Properties predicted by machine learning.

We ran ML-DFT (r2SCAN) on Bi3AlO6 in R-3 and found that its ε_inf is 5.48.
When Ra3Ta2VO9 in P-3m1, no. 164 is calculated with ML-hybrid DFT (HSE06), the ε_inf is 4.89.